formula; symmetry; method; predicted Eg [eV]
hexagonal Zn₈FeCu₇Ge₈; P6₃/mmc, #194; ML-PBEsol; 0.00
tetragonal Ca₅Al₆V₄O₂₄; I4₁22, #98; ML-r²SCAN; 3.21
tetragonal Sr₂Ag₄ZnAl₃; P4̄m2, #115; ML-r²SCAN; 0.00
hexagonal BaCuInP₂; P6₃/m, #176; ML-r²SCAN; 0.42
La3Y9GaCo5; P3m1; ML-r²SCAN; 0.00
orthorhombic Sr₆Ga₆Si₃Pd₄; Pmmm, #47; ML-r²SCAN; 0.00
monoclinic KCu₃Sb₂; C2/m, #12; ML-r²SCAN; 0.00
monoclinic CaAlSc₂; Cm, #8; ML-r²SCAN; 0.00